Calculated results with some random noise added

- alpha-Al2O3 (R-3c), C on Al's site next to Zn on Al's site: approximate HSE (-1/-2) thermodynamic transition level below the conduction band edge 2.29 eV
- monoclinic HfO2 (P21/c), Lu on Hf's site next to N on O's site: approximate HSE (remark: the host may rearrange around Lu_Hf–N_O(+3); the host may rearrange around Lu_Hf–N_O(+2)) (+3/+2) thermodynamic transition level below the conduction band edge 4.05 eV